Estimated by a model fitted to DFT

When Cu3Au-type VIr3(110)/tetragonal Na2HgO2(110) is calculated with surrogate r²SCAN+rVV10 (remark: this method failed a lab check: work of separation), the ideal work of separation is 2.7 J m-2.

When the Pt(111)/bixbyite-type In2O3(110) interface is calculated with surrogate r²SCAN+rVV10 (remark: this method failed a lab check: a work of adhesion's change between two substrates), the ideal work of separation is 1.6 J m-2.

When hexagonal GaN(10-10)/orthorhombic CaSO4(001) is calculated with surrogate r²SCAN+rVV10, the ideal work of separation is 0.5 J m-2.

When Fd-3m ZnGa2O4(100) on Pnnm RuP2(101) is calculated with surrogate r²SCAN+rVV10, the ideal work of separation is 2.3 J m-2.

When cubic LaNi2(111)/cubic CoSi2(111) is calculated with surrogate r²SCAN+rVV10, the ideal work of separation is 3 J m-2.

When R-3m PtCoO2(01-12) on P21/m Nb2Se3(10-1) is calculated with surrogate r²SCAN+rVV10, the ideal work of separation is 0.7 J m-2.

We ran surrogate r²SCAN+rVV10 on ilmenite-type CaSnO3(10-14)/chalcopyrite MgGeAs2(110) and found that its ideal work of separation is 1.3 J m-2.

When hexagonal AuSn(10-10)/cubic Xe(111) is calculated with surrogate r²SCAN+rVV10 (remark: this method failed a lab check: work of separation), the ideal work of separation is 0.2 J m-2.

When Im-3m W(100) on R-3m NaRhO2(10-14) is calculated with surrogate r²SCAN+rVV10 (remark: this method failed a lab check: work of separation), the ideal work of separation is 4.4 J m-2.

When tetragonal Hf5Te4(110)/orthorhombic NbB(001) is calculated with surrogate r²SCAN+rVV10, the ideal work of separation is 2.1 J m-2.

We ran surrogate r²SCAN+rVV10 on Fm-3m CoSi2(111) on P63mc AlN(0001)A (remark: this method failed a lab check: work of separation) and found that its ideal work of separation is 3.6 J m-2.

When F-43m InP(110) on Ibam Ba2ZnAs2(010) is calculated with surrogate r²SCAN+rVV10, the ideal work of separation is 0.6 J m-2.

We ran surrogate r²SCAN+rVV10 on cubic Ge(100)/tetragonal Ba2OTe(001) and found that its ideal work of separation is 0.5 J m-2.

We ran surrogate r²SCAN+rVV10 on Ibam V6Si5(010) on P63/mmc Ho(0001) and found that its ideal work of separation is 3.5 J m-2.

We ran surrogate r²SCAN+rVV10 on orthorhombic AlGaN2(010) [wurtzite (10-10)]/zircon TbVO4(110) and found that its ideal work of separation is 1.2 J m-2.

We ran surrogate r²SCAN+rVV10 on body-centered cubic K(110)/cubic Laves phase LuIr2(111) and found that its ideal work of separation is 1.4 J m-2.

When I4/mmm In(001) on P4/mmm TiAl(101) is calculated with surrogate r²SCAN+rVV10, the ideal work of separation is 2.1 J m-2.

We ran surrogate r²SCAN+rVV10 on cubic Bi4Si3O12(100)/tetragonal NiSi3P4(100) and found that its ideal work of separation is 1.4 J m-2.

We ran surrogate r²SCAN+rVV10 on Pm-3m KMgF3(100) on I4/mmm La2O2Te(102) and found that its ideal work of separation is 1 J m-2.

We ran surrogate r²SCAN+rVV10 on hexagonal Zn(10-10)/rhombohedral Bi(01-12) and found that its ideal work of separation is 0.9 J m-2.

We ran surrogate r²SCAN+rVV10 on the Ag(001)/HfSi2(101) interface (remark: this method has passed no lab check, and failed one on pairs that react) and found that its ideal work of separation is 2 J m-2.

We ran surrogate r²SCAN+rVV10 on trigonal Co2AlSi2(11-20)/hexagonal Mo2GaC(10-12) and found that its ideal work of separation is 2.8 J m-2.

When Al(111) on Sr-ended SrSnO3(010) (orthorhombic perovskite structure) is calculated with surrogate r²SCAN+rVV10 (remark: this method failed a lab check: a work of adhesion's change between two substrates), the ideal work of separation is 1.3 J m-2.

We ran surrogate r²SCAN+rVV10 on P4/mmm TiAl(101) on C2/m Pt3Si(11-1) and found that its ideal work of separation is 4.5 J m-2.

When β-Mn-type Mo3Al2C(110)/cubic Lu2Ti2O7(110) is calculated with surrogate r²SCAN+rVV10 (remark: this method failed a lab check: work of separation), the ideal work of separation is 1.6 J m-2.

When monoclinic HfTe3(001)/cubic ZrRu(100) is calculated with surrogate r²SCAN+rVV10, the ideal work of separation is 2.8 J m-2.

When P4/mmm BaNb4O6(001) on I4/mmm CaO2(001) is calculated with surrogate r²SCAN+rVV10 (remark: this method failed a lab check: work of separation), the ideal work of separation is 1.6 J m-2.

We ran surrogate r²SCAN+rVV10 on tetragonal AlGaAs2(001) [zincblende (100)]/scheelite-type SrZnF4(001) and found that its ideal work of separation is 0.9 J m-2.

We ran surrogate r²SCAN+rVV10 on B2 LiTl(100)/cubic V3Ge(111) and found that its ideal work of separation is 2.3 J m-2.

When tetragonal ThOS(001)/tetragonal MgAs4(100) is calculated with surrogate r²SCAN+rVV10, the ideal work of separation is 0.3 J m-2.

We ran surrogate r²SCAN+rVV10 on cubic NiAl(110)/hexagonal Pt2B(0001) and found that its ideal work of separation is 4 J m-2.

We ran surrogate r²SCAN+rVV10 on pyrochlore Bi2Ru2O7(111)/hexagonal V2AlC(0001) and found that its ideal work of separation is 4.6 J m-2.